Learned estimates of DFT results for known or invented materials (not calculations)

Q: What does ML-r²SCAN shifted to the HSE06 gap give for orthorhombic As2Nb2O9 (space group Cmce)?
A: The ideal PCE at 0.5 μm absorber thickness (direct transitions only) is 2.8 %.

Q: What does ML-r²SCAN shifted to the HSE06 gap give for trigonal Cu2NpS4Sr (space group P3_121)?
A: The ideal PCE at 0.5 μm absorber thickness (direct transitions only) is 24.4 %.

Q: What does ML-r²SCAN+U shifted to the HSE06 gap give for rhombohedral AlCrF6 (space group R-3)?
A: The ideal PCE at 0.5 μm absorber thickness (direct transitions only) is 0.2 %.

Task: estimate the ML-r²SCAN+rVV10 shifted to the HSE06 gap result for monoclinic C13H13ClO5 (space group Pc).
Answer: ideal PCE at 0.5 μm absorber thickness (direct transitions only) 0.1 %

Q: What does ML-r²SCAN+U shifted to the HSE06 gap give for tetragonal CrO6TeTi (space group P4_2nm)?
A: The ideal PCE at 0.5 μm absorber thickness (direct transitions only) is 9.0 %.

Q: What does ML-r²SCAN+rVV10 shifted to the HSE06 gap give for Mg2Sb2S5 (space group Ima2)?
A: The ideal PCE at 0.5 μm absorber thickness (direct transitions only) is 26.2 %.

Q: What does ML-r²SCAN+rVV10 shifted to the HSE06 gap give for β-B2BaO4?
A: The ideal PCE at 0.5 μm absorber thickness (direct transitions only) is 0.0 %.

Task: estimate the ML-r²SCAN+U shifted to the HSE06 gap result for hexagonal Ba9O23Pt6V (space group P-62c).
Answer: ideal PCE at 0.5 μm absorber thickness (direct transitions only) 6.4 %